A fitted model's guesses for possibly hypothetical materials (not calculations):

With ML-r²SCAN, we obtain for Zr$_{3}$Pb on a-Al$_{2}$O$_{3}$ (remark: a learned potential made the glass) a work of adhesion W$_{ad}$ for rigid separation of 1.55 J m-2.
With ML-r²SCAN, we obtain for Be3Ir on amorphous HfO2 (remark: a learned potential made the glass) a work of adhesion W$_{ad}$ for rigid separation of 3.65 J m-2.